- Co1 F6 In1 Sn1 (space group #8): ML-r²SCAN+rVV10 highest long-wavelength LO phonon frequency ω<sub>LO</sub> 504 cm^-1
- Rb2PtTe2 (space group Immm): ML-r²SCAN+rVV10 highest long-wavelength LO phonon frequency ω<sub>LO</sub> 184 cm^-1
- As1 Bi1 Ge4 O12 Y2 (space group #2): ML-r²SCAN+U highest long-wavelength LO phonon frequency ω<sub>LO</sub> 875 cm^-1
- Cs2 Hg1 K2 Sb2 (space group #166): ML-r²SCAN+rVV10 highest long-wavelength LO phonon frequency ω<sub>LO</sub> 198 cm^-1
- Cl6 Hf1 Hg3 Se2 (space group #14): ML-r²SCAN+rVV10 highest long-wavelength LO phonon frequency ω<sub>LO</sub> 314 cm^-1
- F6 Ho1 K1 Mg1 (space group #11): ML-r2SCAN highest long-wavelength LO phonon frequency ω<sub>LO</sub> 578 cm^-1
- Cd1 Ge1 S2 Se2 Zn2 (space group #42): ML-r2SCAN highest long-wavelength LO phonon frequency ω<sub>LO</sub> 328 cm^-1
- O2 Pt1 Rb2 (space group #139): ML-r2SCAN highest long-wavelength LO phonon frequency ω<sub>LO</sub> 748 cm^-1
- As1 B1 O5 Ra1 (space group #152): ML-r2SCAN highest long-wavelength LO phonon frequency ω<sub>LO</sub> 1116 cm^-1
- BaNiTeO6 (space group P312): ML-r2SCAN highest long-wavelength LO phonon frequency ω<sub>LO</sub> 709 cm^-1
- Cl1 O8 Si2 Tb3 (space group #15): ML-r2SCAN highest long-wavelength LO phonon frequency ω<sub>LO</sub> 1064 cm^-1
- Na2Se (space group Fm-3m): ML-r²SCAN+rVV10 highest long-wavelength LO phonon frequency ω<sub>LO</sub> 229 cm^-1
- As1 Bi1 O5 Sr1 (space group #2): ML-r2SCAN highest long-wavelength LO phonon frequency ω<sub>LO</sub> 879 cm^-1
- Ag1 Ir1 Na1 O2 Te2 Tl1 (space group #9): ML-r2SCAN highest long-wavelength LO phonon frequency ω<sub>LO</sub> 584 cm^-1
- cadmium selenate (space group #63): ML-r2SCAN highest long-wavelength LO phonon frequency ω<sub>LO</sub> 951 cm^-1
- Ba3 S5 Si1 (space group #140): ML-r2SCAN highest long-wavelength LO phonon frequency ω<sub>LO</sub> 581 cm^-1
- Co2 Mg1 Ni1 O6 (space group #2): ML-r²SCAN+U highest long-wavelength LO phonon frequency ω<sub>LO</sub> 704 cm^-1
- N2 Se1 Sr4 (space group #63): ML-r2SCAN highest long-wavelength LO phonon frequency ω<sub>LO</sub> 449 cm^-1
- NaLiIn2Po2Te2 (space group P21/m): ML-r²SCAN+rVV10 highest long-wavelength LO phonon frequency ω<sub>LO</sub> 311 cm^-1
- B1 Fe3 O9 W1 (space group #173): ML-r2SCAN highest long-wavelength LO phonon frequency ω<sub>LO</sub> 1372 cm^-1
- O15 Ta2 V4 (space group #85): ML-r2SCAN highest long-wavelength LO phonon frequency ω<sub>LO</sub> 1083 cm^-1
- Mg2 O3 (space group #2): ML-r²SCAN+U highest long-wavelength LO phonon frequency ω<sub>LO</sub> 894 cm^-1
- manganese selenide (space group #15): ML-r²SCAN+rVV10 highest long-wavelength LO phonon frequency ω<sub>LO</sub> 233 cm^-1
- ordered AlSb<sub>0.75</sub>As<sub>0.25</sub> (space group #121): ML-r²SCAN+rVV10 highest long-wavelength LO phonon frequency ω<sub>LO</sub> 360 cm^-1